Estimated by a model fitted to DFT

At the ML-estimated HSE06 level, a complex of a N atom occupying an O site and Y substituting for Al in rhombohedral perovskite LaAlO3 (remark: shallow levels aren't counted) shows a +1/0 charge-state transition energy above the VBM of 1.53 eV. At the ML-HSE06 level, C replacing a Be atom paired with the O vacancy in wurtzite BeO (remark: shallow levels aren't counted) shows a transition level above valence band (+4/+2) of 1.92 eV.